# Estimates from a network trained on simulations for possibly hypothetical materials (not calculations)

## potassium zinc telluride (K6ZnTe4) (P63mc)
ML-r2SCAN + spin-orbit coupling results
valence spin splitting coefficient α: 0.1750 eV Å